Machine-learning estimates, not calculations

Q: What does surrogate r2SCAN+rVV10 give for the cobalt(10-11) [P6_3/mmc]/aluminum fluoride (0001) [R-3c] interface (remark: this method failed a lab check: work of separation)?
A: The work of interfacial separation is 0.47 J m⁻².

Q: What does surrogate r2SCAN+rVV10 give for the Pt2Si3(10-10) [P6_3/mmc]/LiRhO2(10-14) [R-3m] interface (remark: this method failed a lab check: work of separation)?
A: The work of interfacial separation is 2.15 J m⁻².

Task: estimate the surrogate r2SCAN+rVV10 result for the tantalum arsenide (001) [I4_1md]/FeNi3(111) [Pm-3m] interface.
Answer: work of interfacial separation 4.71 J m⁻²

Q: What does surrogate r2SCAN+rVV10 give for the CuAu3(110) [Pm-3m]/titanium(10-11) [P6_3/mmc] interface?
A: The work of interfacial separation is 4.19 J m⁻².

Task: estimate the surrogate r2SCAN+rVV10 result for the trititanium aluminide (20-21) [P6_3/mmc]/CuRhO2(11-20) [R-3m] interface (remark: this method failed a lab check: work of separation).
Answer: work of interfacial separation 5.73 J m⁻²

Task: estimate the surrogate r2SCAN+rVV10 result for the gallium phosphide (100) [F-43m]/Bi2In4S9(001) [P2_1/m] interface.
Answer: work of interfacial separation 0.81 J m⁻²

Q: What does surrogate r2SCAN+rVV10 give for the calcium orthovanadate (201) [C2/m]/Cu2HgGeS4(103) [I-42m] interface?
A: The work of interfacial separation is 0.77 J m⁻².

Q: What does surrogate r2SCAN+rVV10 give for Pnma TiSi(110) on P2/c MgWO4(110) (remark: this method failed a lab check: work of separation)?
A: The work of interfacial separation is 1.67 J m⁻².

Q: What does surrogate r2SCAN+rVV10 give for the magnesium diboride (10-10) [P6/mmm]/red lead (110) [Pbam] interface (remark: this method failed a lab check: work of separation)?
A: The work of interfacial separation is 2.58 J m⁻².

Task: estimate the surrogate r2SCAN+rVV10 result for P21/c Ba2TiO4(10-1) on F-43m CuCl(110).
Answer: work of interfacial separation 0.74 J m⁻²

Task: estimate the surrogate r2SCAN+rVV10 result for the cesium(100) [Im-3m]/cesium azide (112) [I4/mcm] interface (remark: this method failed a lab check: work of separation).
Answer: work of interfacial separation 0.39 J m⁻²

Task: estimate the surrogate r2SCAN+rVV10 result for F-43m ZnS(111)A on I4/mmm Bi2O2Se(101).
Answer: work of interfacial separation 0.63 J m⁻²

Q: What does surrogate r2SCAN+rVV10 give for the platinum monogermanide (011) [Pnma]/nickel antimonide (0001) [P6_3/mmc] interface?
A: The work of interfacial separation is 2.76 J m⁻².

Q: What does surrogate r2SCAN+rVV10 give for Pnma BaCl2(100) on F-43m ScPtSb(100)?
A: The work of interfacial separation is 0.74 J m⁻².

Q: What does surrogate r2SCAN+rVV10 give for I41md NbAs(001) on C2/m In2Ge2O7(111) (remark: this method failed a lab check: work of separation)?
A: The work of interfacial separation is 3.12 J m⁻².

Q: What does surrogate r2SCAN+rVV10 give for the ruthenium diboride (110) [Pmmn]/LaCuO3(10-14) [R-3c] interface?
A: The work of interfacial separation is 4.48 J m⁻².